Estimates from a network trained on simulations for known or invented materials (not simulated directly).

ML-DFT (r2SCAN) run on NaBaAlO3 (space group C2/c), (100) surface finished: ionization energy = 4.01 eV
ML-DFT (r2SCAN) run on Rb2NaTaO4 (110) (space group C2221, No. 20) finished: ionization energy = 4.62 eV
ML-r2SCAN+rVV10 run on Cd2Ge2As3P (space group C2), (30-1) surface finished: ionization energy = 5.25 eV
ML-DFT (r2SCAN) run on CdBr2 (cadmium bromide) (space group Pbca, No. 61), (211) surface finished: ionization energy = 7.21 eV
ML-r2SCAN+rVV10 run on BiSbTe3 (space group P2/m), (001) surface finished: ionization energy = 5.28 eV
ML-r2SCAN+rVV10 run on SrZnF4 (101) (space group Cmc21, No. 36) finished: ionization energy = 7.36 eV
ML-r2SCAN+rVV10 run on CdY2S4 (0001) (space group R-3m, No. 166) finished: ionization energy = 7.19 eV
ML-DFT (r2SCAN) run on GaSbO4·H2O (100) (space group P-1, No. 2) finished: ionization energy = 7.63 eV
ML-DFT (r2SCAN) run on HfPtSe3 (space group C222), (010) surface finished: ionization energy = 5.53 eV
ML-DFT (r2SCAN) run on Gd11Al20SbO48 (space group F222), (110) surface finished: ionization energy = 5.32 eV
ML-DFT (r2SCAN) run on PbZnSeO (11-20) (space group R3m, No. 160) finished: ionization energy = 5.19 eV
ML-r2SCAN+rVV10 run on NaBeP (space group P63/mmc), (10-10) surface finished: ionization energy = 3.44 eV
ML-r2SCAN+U run on NdTiO3 (space group Pnma), (121) surface (remark: 4f levels left out) finished: ionization energy = 3.34 eV
ML-r2SCAN+rVV10 run on Ge2SiS6 (001) (space group Ccce, No. 68) finished: ionization energy = 6.34 eV
ML-r2SCAN+rVV10 run on Sb3RhSe4O2 (110) (space group P4122, No. 91) finished: ionization energy = 5.15 eV
ML-r2SCAN+rVV10 run on ZnS (zinc sulfide) (space group P63mc, No. 186), (11-20) surface finished: ionization energy = 6.37 eV
ML-r2SCAN+U run on Hg2NiF5 (space group C2/c), (100) surface finished: ionization energy = 6.85 eV
ML-DFT (r2SCAN) run on DyGaO3 (dysprosium orthogallate) (space group Pnma, No. 62), (111) surface (remark: 4f levels left out) finished: ionization energy = 6.60 eV
ML-DFT (r2SCAN) run on CaNb2O6 (calcium metaniobate) (space group Pc, No. 7), (100) surface finished: ionization energy = 6.94 eV
ML-r2SCAN+U run on andalusite-type Al2GeO5 (110) finished: ionization energy = 8.10 eV
ML-DFT (r2SCAN) run on CsYHf2O6 (001) (space group P-4, No. 81) finished: ionization energy = 3.69 eV
ML-r2SCAN+rVV10 run on SnF4 (space group I4/mmm), (001) surface finished: ionization energy = 10.27 eV
ML-r2SCAN+rVV10 run on ordered Mg0.75Zn0.25Te (114) (space group P-4m2, No. 115) finished: ionization energy = 5.90 eV
ML-r2SCAN+rVV10 run on CuEuAlTe3 (110) (space group I-42d, No. 122) finished: ionization energy = 3.88 eV